Estimates from a network trained on simulations for real and hypothetical materials (not calculations).

ML-r2SCAN meta-GGA run on Mo, dilute In solute finished: E_sol relative to the pure solute element = 0.8 eV
ML-r2SCAN meta-GGA run on hexagonal Re in P63/mmc, #194, dilute Pd solute finished: E_sol relative to the pure solute element = 0.3 eV
ML-r2SCAN meta-GGA run on Nb in Im-3m, dilute Au solute finished: E_sol relative to the pure solute element = -0.7 eV
ML-r2SCAN meta-GGA run on cubic Mn in I-43m, #217, dilute Sn solute finished: E_sol relative to the pure solute element = -0.3 eV
ML-r2SCAN meta-GGA run on hexagonal La in P63/mmc, #194, dilute Mn solute finished: E_sol relative to the pure solute element = 0.6 eV
ML-r2SCAN meta-GGA run on tetragonal Ni in I4/mmm, #139, dilute Ga solute finished: E_sol relative to the pure solute element = -0.9 eV
ML-r2SCAN meta-GGA run on Th in P63/mmc, dilute Hf solute finished: E_sol relative to the pure solute element = 0.4 eV
ML-r2SCAN meta-GGA run on bcc Cr, dilute Al solute finished: E_sol relative to the pure solute element = -0.4 eV